Surrogate-model predictions

Vanadium on the Si site adjacent to Al on the C site in 4H-silicon carbide (#186) was studied in ML-predicted HSE06, where its pair binding energy ((Al_C-vanadium_Si)• from Al_C× + vanadium_Si•, positive = bound) equals 1.14 eV. The As_O-V_O complex in α-quartz SiO2 was studied in ML-estimated HSE06, where its fixed-charge binding energy for As_O(+1) + v_O(0) → As_O–v_O(+1) equals 2.73 eV.